Learned estimates of DFT results for materials that may not exist (not first-principles results).

Compound & Functional & Remark & Energy of formation [eV atom⁻¹] \\
\hline
melt-quenched amorphous Ti31.8Zr8.5O17.9N41.8 & ML-r2SCAN+rVV10 & a learned potential made the glass & -2.13 \\
amorphous Ni65Co35 & ML-r²SCAN & a learned potential made the glass & 0.09 \\
melt-quenched amorphous Se-Te-As (24 at.% Te and 12 at.% As, balance Se) & ML-r2SCAN+rVV10 & a learned potential made the glass & 0.08 \\
melt-quenched amorphous Ta-Hf-Ti-Zr-O (cation ratio Ta:Hf:Ti:Zr = 32:28:25:15) & ML-r2SCAN+rVV10 & a learned potential made the glass & -3.37 \\
melt-quenched amorphous Si-La-P-O (cation ratio Si:La:P = 72:23:5) & ML-r2SCAN+rVV10 & a learned potential made the glass & -3.14 \\
melt-quenched amorphous Se-P-La (15 at.% P and 9 at.% La, balance Se) & ML-r2SCAN+rVV10 & a learned potential made the glass & -0.24 \\
melt-quenched amorphous SiC2.571 (ρ = 2.203 g/cm³) & ML-r2SCAN+rVV10 & a learned potential made the glass & 0.54 \\
melt-quenched amorphous Se-Ta-Ge (41 at.% Ta and 6 at.% Ge, balance Se) & ML-r2SCAN+rVV10 & a learned potential made the glass & -0.66 \\
a-Fe-Ti-B (34 at.% Ti and 31 at.% B, balance Fe) & ML-r²SCAN & a learned potential made the glass & -0.23 \\
amorphous Sn25Ge4S46Te25 & ML-r2SCAN+rVV10 & a learned potential made the glass & -0.19 \\
amorphous Si58Hf29Ta13 oxynitride with 19% N & ML-r2SCAN+rVV10 & a learned potential made the glass & -2.75 \\
melt-quenched amorphous Si30.7Y6B3.2O30.1N30.1 & ML-r2SCAN+rVV10 & a learned potential made the glass & -2.05 \\
melt-quenched amorphous Se-Co-Sn (12 at.% Co and 10 at.% Sn, balance Se) & ML-r2SCAN+rVV10 & a learned potential made the glass & -0.16 \\
amorphous Ba50Hf27Cu23 oxide & ML-r2SCAN+rVV10 & a learned potential made the glass & -2.98 \\
melt-quenched amorphous Ti-Zn-Te-O (cation ratio Ti:Zn:Te = 44:30:26) & ML-r2SCAN+rVV10 & a learned potential made the glass & -2.30 \\
melt-quenched amorphous Ge-P-S (30 at.% P and 24 at.% S, balance Ge) & ML-r2SCAN+rVV10 & a learned potential made the glass & 0.01 \\